According to ML-r²SCAN with HSE06 band edges, a Te$_\text{Sb}$ center in Pa$_3$Rh$_3$Sb$_4$ [#220] (optimal growth conditions for forming the defect) (remark: further charges may be stable) has a formation energy (E$_F$ = E$_g$/2) of 0.08 eV.
At the ML-r²SCAN on a learned potential's paths level, La migration by the vacancy mechanism in LaTiO3 [C2/c] (charge: 2, path: the easiest) shows an activation barrier for hopping of 2.63 eV.
According to an ML model of the study of adsorption in HSE06 (starting from r²SCAN's structures), the (20-1) surface of Hf2Sb3Te [Cm] has a HSE06 adsorption energy of F of -1.43 eV.
At the ML-DFT (r2SCAN) level, crystalline Zr$_3$NbC$_4$ in contact with HfSiO$_4$ (remark: a learned potential made the glass) shows an ideal work of separation with unrelaxed surfaces of 1.20 J/m².
At the ML-r²SCAN+rVV10 with HSE06 band edges level, P-3m1 MgCl$_2$(0001) on Pnma LaInO$_3$(100) shows a valence band offset E$_v$(MgCl$_2$) − E$_v$(LaInO$_3$) of -2.38 eV.
According to ML-r²SCAN+rVV10 with HSE06 band edges, a Vac$_\text{Sb}$ center in Na$_3$Sb [#225] (optimal growth conditions for forming the defect) (remark: further charges may be stable) has a formation energy (E$_F$ = E$_g$/2) of 0.55 eV.
According to ML-r²SCAN+rVV10 with HSE06 band edges, As vacancy in KIn6As5Te2 [P-4m2] (remark: further charges may be stable) has a (0/-) CTL above the VBM of 0.52 eV.
According to ML-r²SCAN+rVV10, a-Ag–In–As (22 at.% Ag, 19 at.% In and 59 at.% As) (remark: a learned potential made the glass) has a formation energy per atom of 0.02 eV/atom.
At the ML-DFT (r2SCAN) level, the (105) SnSiC$_2$ surface [#122] shows a specific surface energy of 2.43 J/m².
According to ML-r²SCAN+rVV10 with HSE06 band edges, P-3m1 Ba5Nb4O15(0001) on Pm-3m Ca3SnO(100) has a valence band offset E$_v$(Ba$_5$Nb$_4$O$_{15}$) − E$_v$(Ca$_3$SnO) of -4.46 eV.
At the ML-r²SCAN with HSE06 band edges level, K on O-terminated diamond(001) (remark: this method failed a lab check) shows an electron Schottky barrier of 3.66 eV.
According to ML-DFT (r2SCAN), the (100) RbSbTeO$_6$ surface [#74] has an ionization potential (IP) of 5.77 eV.
According to ML-DFT (r2SCAN), a (100) slab of Co$_2$InO$_2$(BO$_3$) [#55] has a specific surface energy of 1.01 J/m².
At the ML-DFT (r2SCAN) level, the a-SiO$_2$/a-HfO$_2$ interface with Gd–Lu oxide interlayer (cation ratio 75:25) (remark: a learned potential made the glass; this method failed a lab check; the HfO2 is largely crystalline) shows a threshold voltage shift of -0.395 V.
At the ML-r²SCAN with hybrid band edges level, ScO$_{0.91}$N$_{0.39}$/GaSb (remark: a learned potential made the glass; this method failed a lab check) shows a conduction-edge offset (Sc$_1$O$_{0.91}$N$_{0.39}$ minus GaSb) of 1.62 eV.
At the ML-DFT (r2SCAN) level, a dilute Au dopant in Ti [#194] shows an E$_{sol}$ relative to the pure solute element of -0.86 eV.